Surrogate-model predictions

Formula; System; Functional; Remark; Transition level above valence band (+1/0) [eV]
ferroelectric orthorhombic HfO2; manganese atom at an interstitial site beside scandium at a hafnium site; ML-predicted HSE06; shallow levels aren't counted; 3.07